In3Ru gate on amorphous hafnium oxide | ML-r2SCAN meta-GGA (remark: a learned potential made the glass) | W_sep (unrelaxed): 0.48 J m⁻²
Pd3Ru on amorphous Al2O3 | ML-r2SCAN meta-GGA (remark: a learned potential made the glass) | W_sep (unrelaxed): 1.07 J m⁻²